Values estimated by a neural network for known or invented materials (not simulated directly).

Formula; Space group; Case; Functional; Surface formation energy [J/m^2]
Cs2NaBiO3; P21/m; (101) surface; ML-r2SCAN; 0.19
(01-12)-oriented ZrGa2F6 surface; #164; -; ML-r2SCAN+rVV10; 0.22
(20-21)-oriented CrZr4N2 surface; #194; -; ML-r2SCAN+rVV10; 2.09
(012)-oriented Al4TeSe5 surface; #14; -; ML-r2SCAN+rVV10; 0.48